Estimated by a model fitted to DFT

compound & symmetry & system & method & remark & result \\
\hline
4H-SiC & P63mc & Ti on Si's site next to Ti on Si's site & ML-estimated HSE06 & - & binding energy (positive if they attract) (Ti_Si(0) + Ti_Si(0) → Ti_Si–Ti_Si(0)) 0.11 eV \\
wurtzite GaN & - & interstitial Cu atom adjacent to Ge at a site normally held by Ga & ML-predicted HSE06 & shallow levels aren't counted & transition level above valence band (+2/0) 2.55 eV \\